Surrogate-model predictions

Compound & Space group & Case & Method & Remark & Result \\
\hline
Si-I & - & first-neighbour pair formed by substitutional Pd on the Si site and one Ga atom in place of a host Si atom & ML-estimated HSE06 & shallow levels aren't counted & thermodynamic +1/0 level above the valence band 0.45 eV \\
beta-Si3N4 & P63/m & K on the Si site paired with an extra, interstitial Na atom & estimated HSE06 & shallow levels aren't counted & transition level above valence band (+2/+1) 0.25 eV \\
Cu2O & Pn-3m & Mn at an interstitial site paired with Mg at a site normally held by Cu at nearest-neighbour distance & ML-estimated HSE06 & shallow levels aren't counted & transition level above valence band (+2/+1) 0.47 eV \\
diamond & - & complex of an interstitial Co atom and the N-on-C substitution at nearest-neighbour separation & ML-estimated HSE06 & shallow levels aren't counted & transition level above valence band (+2/+1) 1.04 eV \\
diamond-cubic Ge & - & Ga on Ge's site next to Zn on Ge's site & ML-estimated HSE06 & shallow levels aren't counted & energy of the -1/-2 transition above the valence band top 0.27 eV \\
Hf0.5Zr0.5O2 in hafnia's polar orthorhombic form, with Hf and Zr in alternate (001) planes & - & B_Zr-Sr_Hf pair & surrogate HSE06 & shallow levels aren't counted & transition level for -1/-3 relative to the VBM 1.88 eV \\
monoclinic HfO2 & - & nearest-neighbor pair of Fe replacing a Hf atom and C in place of one O atom & ML-predicted HSE06 & shallow levels aren't counted & ε(-3/-4) above the valence band maximum 4.39 eV \\
m-ZrO2 & - & Ga_Zr-O_i pair & ML-estimated HSE06 & shallow levels aren't counted & thermodynamic charge transition level (+2/+1) from the valence band 0.54 eV \\
wurtzite ZnO & - & complex of carbon at an oxygen site and lanthanum substituting for zinc & ML-predicted HSE06 & shallow levels aren't counted & ε(+4/+3) referenced to the valence band edge 0.13 eV \\
hafnon, HfSiO4 & - & Al_Si-Cu_i pair & estimated HSE06 & shallow levels aren't counted & transition level above valence band (+2/+1) 0.78 eV \\
rhombohedral LaAlO3 & R-3c & Hf_Al-Sn_La pair & ML-predicted HSE06 & shallow levels aren't counted & +2/0 level relative to the VBM 3.67 eV \\
rock-salt MgO & - & K occupying one Mg site in the first coordination shell of the Li_Mg substitutional defect & ML-estimated HSE06 & shallow levels aren't counted & transition level above valence band (0/-1) 1.12 eV \\
monoclinic Ga2O3 & - & complex of Zr substituting for Ga and the Cu_i defect at nearest-neighbour separation & surrogate HSE06 & shallow levels aren't counted & +3/+2 charge-state transition energy above the VBM 1.46 eV \\
zinc-blende BN & - & first-neighbour pair formed by Ca occupying one B site and Be substituting for B & ML-predicted HSE06 & shallow levels aren't counted & (0/-1) level measured from the valence band maximum 1.25 eV \\
wurtzite AlN & P63mc & Ge on Al's site next to interstitial Cl & ML-estimated HSE06 & shallow levels aren't counted & 0/-2 charge-state transition energy above the VBM 4.92 eV \\
zinc-blende GaAs & - & 1NN complex of the Fe-on-Ga substitution with the Sc-on-Ga substitution & estimated HSE06 & shallow levels aren't counted & (0/-1) level measured from the valence band maximum 0.5 eV \\
α-quartz SiO2 & - & Li_i interstitial beside a Li_i interstitial & estimated HSE06 & shallow levels aren't counted & thermodynamic charge transition level (+2/0) from the valence band 4.97 eV \\
bixbyite Y2O3 & - & Mg-on-Y substitution adjacent to Cu at an interstitial site & estimated HSE06 & shallow levels aren't counted & ε(+2/+1) above the valence band maximum 0.79 eV \\
4H-SiC & P63mc & Ga on the Si sublattice immediately neighbouring the Mg_C substitutional defect & surrogate HSE06 & shallow levels aren't counted & transition level above valence band (0/-1) 1.63 eV \\
zircon-type ZrSiO4 & - & W substituting for Zr beside F substituting for O & estimated HSE06 & shallow levels aren't counted & ε(+3/+2) above the valence band maximum 2.66 eV \\
zinc-blende InP & - & nearest-neighbor pair of Ga at a P site and B in place of one In atom & ML-HSE06 & shallow levels aren't counted & (0/-1) level measured from the valence band maximum 0.92 eV \\
rutile SnO2 & P42/mnm & Na_Sn-H_i complex & ML-HSE06 & shallow levels aren't counted & ε(+1/0) − E_V 0.4 eV \\
alpha-Al2O3 & - & complex of Na on the Al site and a Zr_Al substitution & ML-estimated HSE06 & shallow levels aren't counted & transition level above valence band (+1/0) 0.89 eV \\
2H-MoS2 & - & nearest-neighbor pair of lithium on the molybdenum site and a Cl_S substitution & estimated HSE06 & shallow levels aren't counted & transition level above valence band (0/-1) 0.33 eV \\